Surrogate-model predictions

According to ML-estimated r2SCAN+rVV10, P6/mmm ZrB2(10-11) on P42/mnm CoGa3(111) has an ideal work of separation (W<sub>sep</sub>) of 2.6 J m-2. According to ML-estimated r2SCAN+rVV10, Pm-3m HoHg(110) on P42/nmc HfO2(100) (remark: this method failed a lab check: work of separation) has an ideal work of separation (W<sub>sep</sub>) of 2.4 J m-2. At the ML-estimated r2SCAN+rVV10 level, Cs2S(101) on top of K2PtCl4(201) shows an ideal work of separation (W<sub>sep</sub>) of 0.4 J m-2. At the ML-estimated r2SCAN+rVV10 level, P42/nmc HgI2(001) on P42/mnm MgH2(110) shows an ideal work of separation (W<sub>sep</sub>) of 0.2 J m-2. According to ML-estimated r2SCAN+rVV10, Fe<sub>3</sub>Al(100)/NbIr<sub>3</sub>(100) has an ideal work of separation (W<sub>sep</sub>) of 6.6 J m-2. According to ML-estimated r2SCAN+rVV10, Zr(0001)/NbTe<sub>2</sub>(20-1) has an ideal work of separation (W<sub>sep</sub>) of 2.1 J m-2. At the ML-estimated r2SCAN+rVV10 level, Hf<sub>2</sub>S(10-12)/NiSi<sub>2</sub>(111) shows an ideal work of separation (W<sub>sep</sub>) of 3.3 J m-2. According to ML-estimated r2SCAN+rVV10, RbCl(100)/ZnF<sub>2</sub>(110) has an ideal work of separation (W<sub>sep</sub>) of 0.4 J m-2. According to ML-estimated r2SCAN+rVV10, I41/amd Sn(101) on Pbam Pb3O4(110) (remark: this method failed a lab check: work of separation) has an ideal work of separation (W<sub>sep</sub>) of 0.7 J m-2. At the ML-estimated r2SCAN+rVV10 level, Ru(0001) in contact with Ta-terminated Ta<sub>2</sub>AlC(0001) (remark: this method has passed no lab check, and failed one on pairs that react) shows a separation work of 6 J m-2. According to ML-estimated r2SCAN+rVV10, ZrRu(110)/CaSe(100) (remark: this method failed a lab check: work of separation) has an ideal work of separation (W<sub>sep</sub>) of 1.3 J m-2. According to ML-estimated r2SCAN+rVV10, CuZn(110) on Ga2O3(11−20) (corundum structure) (remark: this method failed a lab check: a work of adhesion's change between two substrates) has a separation work of 1.5 J m-2. According to ML-estimated r2SCAN+rVV10, W<sub>5</sub>Si<sub>3</sub>(110)/RuSi(110) (remark: this method failed a lab check: work of separation) has an ideal work of separation (W<sub>sep</sub>) of 4.9 J m-2. At the ML-estimated r2SCAN+rVV10 level, δ-NbN(100)/MnBi(10-10) shows an ideal work of separation (W<sub>sep</sub>) of 0.8 J m-2. At the ML-estimated r2SCAN+rVV10 level, NbB<sub>2</sub>(11-20)/Ti<sub>2</sub>GaC(0001) shows an ideal work of separation (W<sub>sep</sub>) of 4.6 J m-2. According to ML-estimated r2SCAN+rVV10, Ti<sub>3</sub>AlN(110)/ScAlO<sub>3</sub>(100) (remark: this method failed a lab check: work of separation) has an ideal work of separation (W<sub>sep</sub>) of 2.6 J m-2.